## triclinic CuFe$_{2}$(V$_{2}$O$_{7}$)$_{2}$ [P1, No. 1]
ML-r2SCAN+U results
remark: without LO-TO splitting
maximum zone-center phonon frequency (no LO-TO splitting): 987 cm^-1

## tetragonal La$_{2}$Ge$_{4}$N$_{7}$ [P4, No. 75], neutral vacancy on the N sublattice (V$_{N}$), N-rich chemical potentials
ML-r2SCAN meta-GGA results
formation energy: 1.12 eV